compound  symmetry  functional  result
Na2Zn3(O2)4  No. 15  ML-DFT (r2SCAN)  electronic permittivity by r2SCAN 3.07
K6BeO4  No. 186  ML-DFT (r2SCAN)  electronic permittivity 2.89